Learned estimates of DFT results (not first-principles results).

## Zr4Al2SnAu (I41/a)
ML-DFT (r2SCAN) results
incompressibility: 118 GPa

## AlCaOY$_{2}$ (No. 123)
ML-DFT (r2SCAN) results
incompressibility: 78 GPa

## Hf$_{3}$Ni$_{12}$Sc (No. 123)
ML-DFT (PBEsol) results
incompressibility: 195 GPa

## As$_{6}$Ge$_{2}$Os$_{5}$ (No. 216)
ML-DFT (r2SCAN) results
incompressibility: 178 GPa

## Co3Ni2Sn8 (R-3m)
ML-DFT (r2SCAN) results
incompressibility: 102 GPa

## TeZr$_{2}$ (No. 229)
ML-DFT (r2SCAN) results
incompressibility: 103 GPa

## BrPt$_{14}$Si (No. 12)
ML-DFT (r2SCAN) results
incompressibility: 135 GPa

## Ca3MgAu3 (Cmcm)
ML-DFT (r2SCAN) results
incompressibility: 52 GPa

## B$_{4}$Pd$_{6}$PtSi (No. 121)
ML-DFT (r2SCAN) results
incompressibility: 209 GPa

## Ba$_{3}$Bi$_{8}$Fe (No. 10)
ML-r2SCAN+rVV10 results
incompressibility: 38 GPa

## Li$_{3}$S$_{4}$V (No. 215)
ML-r2SCAN+rVV10 results
incompressibility: 18 GPa

## Mg$_{2}$Si$_{2}$Y (No. 123)
ML-DFT (r2SCAN) results
incompressibility: 74 GPa

## GaRhTb (No. 189)
ML-DFT (r2SCAN) results
incompressibility: 117 GPa

## Sr2Tm3Al9Ge2O24 (P21/c)
ML-r2SCAN+U results
incompressibility: 134 GPa

## C$_{22}$H$_{29}$BO$_{4}$ (No. 115)
ML-r2SCAN+rVV10 results
incompressibility: 12 GPa

## Sm6Y6Ag4Rh3Au5 (P3m1)
ML-DFT (r2SCAN) results
incompressibility: 78 GPa